According to ML-r2SCAN, quasi-harmonic to first order, TbLa3O6 (Ibam) has an average linear CTE at 300 K (r2SCAN) of 7.4 ×10⁻⁶ K⁻¹. According to ML-DFT-HSE06, Ca4Al2Ni2Bi6OsO22 (Ima2) has a high-frequency dielectric constant of 5.93. At the ML-HSE06 with spin–orbit coupling level, a GaAs₁₋ₓSbₓ (x = 0.8125)/In₀.₁₈₇₅Al₀.₇₅Ga₀.₀₆₂₅As heterostructure, (001) orientation, at the in-plane lattice constant of InAs (remark: this method failed a lab check) shows a valence band offset Ev(GaAs₀.₁₈₇₅Sb₀.₈₁₂₅) − Ev(In₀.₁₈₇₅Al₀.₇₅Ga₀.₀₆₂₅As) of 0.69 eV. According to ML-r2SCAN+U, the (100) surface of Pb3CrO6 (P21/m) (from the bulk band edges) has a VBM depth below vacuum of 5.50 eV. According to ML-DFT-r2SCAN, VCo2Ge4 (Immm) has a heat of formation of -0.08 eV per atom. At the ML-DFT-r2SCAN level, orthorhombic Ge₂O₃(SO₄) (Pmn2₁, No. 31) (T = 300 K) shows an isotopically pure lattice thermal conductivity of 1.43 W/(m·K). According to ML-r2SCAN+rVV10, a-Si₀.₆₂La₀.₂₅Ba₀.₁₃Ox (remark: a learned potential made the glass) has a Young's modulus E of 65 GPa. At the ML-DFT-r2SCAN level, trigonal Sc₃PbCN (P3̄m1, No. 164) shows a Drude plasma frequency of 4.04 eV. At the ML-DFT-r2SCAN level, amorphous SiO2/HfO2 with an oxide layer of 75% Ra and 25% Y (remark: a learned potential made the glass; this method failed a lab check; the HfO2 is largely crystalline) shows a Vth shift of -0.968 V. At the ML-r2SCAN+rVV10 level, orthorhombic RbLi₂P (Pmmn, No. 59) (temperature: 300) shows a Tr(κL)/3 of the isotopically pure material at 300 K (BTE, r2SCAN functional) of 2.82 W/(m·K). At the ML-r2SCAN+rVV10 level, cubic CdO(100) covered by hexagonal Tl(0001) (remark: this method failed a lab check) shows an interfacial work of separation of 0.87 J/m2. According to ML-DFT-r2SCAN, the (100) surface of Y3Bi5O12 (I-43m) (from the bulk band edges) has a VBM depth below vacuum of 5.08 eV.